Neural-network predictions for known or invented materials (not simulated directly)

Compound, Symmetry, System, Method, Result
AlZn2GaAg2Se6, Cm, "neutral Zn vacancy defect, Zn-rich", ML-r2SCAN+rVV10, defect formation energy 2.39 eV
MgAl, Pm-3m, -, ML-r²SCAN, estimated energy band gap 0.00 eV